Values estimated by a neural network for known or invented materials (not simulated directly)

- titanium nitride (Ti₄N₃) [R3̄m, #166], (022̄1) face: ML-r²SCAN+rVV10 work function 3.29 eV